# Neural-network predictions for materials that may not exist

formula	symmetry	case	functional	remark	result
Pmmn Cu3Sn (100)/P2/c Lu2WO6 (101)	-	-	ML-r2SCAN+rVV10 with HSE06 band edges	this method failed a lab check	electron barrier 0.8 eV
AgMoPO4F2	P-1, #2	-	ML-DFT-HSE06	-	predicted band gap 2.0 eV
Mg2TiO4 (dimagnesium titanate)	C2/m, #12	(20-1) face, from the bulk band edges	ML-DFT-r2SCAN	-	ionization potential 6.0 eV
Ge0.15625Si0.84375–Ge0.09375Si0.90625 heterointerface, (001) orientation, at the in-plane lattice constant of Si0.1875Ge0.8125	-	-	ML-HSE06 + SOC	this method failed a lab check	hole barrier from the first layer into the second 0.0 eV